Surrogate-model predictions

ML-predicted r2SCAN+rVV10 predicts that BaSrTi2O6(100) [perovskite (110)] covered by K2MgH4(001) has a work of separation of 0.43 J/m².
ML-predicted r2SCAN+rVV10 gives P21/m Nb2Se3(10-1) on Fm-3m Co2MnGa(110) a work of separation of 1.41 J/m².
ML-predicted r2SCAN+rVV10 predicts that AlP(100) covered by Sr(0001) (remark: this method failed a lab check: work of separation) has a work of separation of 2.13 J/m².
ML-predicted r2SCAN+rVV10 gives the TiN(001)/Li2O(111) interface (remark: this method failed a lab check: a work of adhesion's change between two substrates) a work of separation of 0.86 J/m².
ML-predicted r2SCAN+rVV10 gives TbZn(110) covered by Sc3InN(110) a work of separation of 2.22 J/m².
ML-predicted r2SCAN+rVV10 predicts that Ru2Si(001) covered by ThN(100) has a work of separation of 2.86 J/m².
ML-predicted r2SCAN+rVV10 predicts that K2Se(111) covered by NbTe2(20-1) (remark: this method failed a lab check: work of separation) has a work of separation of 0.29 J/m².
ML-predicted r2SCAN+rVV10 predicts that Cs2P3(111) covered by cubic TaN(100) (remark: this method failed a lab check: work of separation) has a work of separation of 0.71 J/m².
ML-predicted r2SCAN+rVV10 gives Al(100) covered by InBi(001) a work of separation of 0.78 J/m².
ML-predicted r2SCAN+rVV10 predicts that Pm-3m TmAu(110) on Fm-3m Na2Te(111) (remark: this method failed a lab check: work of separation) has a work of separation of 0.65 J/m².
ML-predicted r2SCAN+rVV10 gives hexagonal C(0001) covered by VIr3(110) a work of separation of 0.92 J/m².
ML-predicted r2SCAN+rVV10 predicts that VP(10-10) covered by V(110) has a work of separation of 4.35 J/m².
ML-predicted r2SCAN+rVV10 gives Cs2ZrCl6(110) covered by HfSe3(10-1) a work of separation of 0.25 J/m².
ML-predicted r2SCAN+rVV10 predicts that LuRh2(100) covered by NbPd3(001) has a work of separation of 4.52 J/m².
ML-predicted r2SCAN+rVV10 predicts that P-3m1 Sc2C(0001) on P-3m1 Ba5Nb4O15(0001) (remark: this method failed a lab check: work of separation) has a work of separation of 1.9 J/m².
ML-predicted r2SCAN+rVV10 gives Cu2GeTe3(101) covered by Ti3AlC2(0001) a work of separation of 2.83 J/m².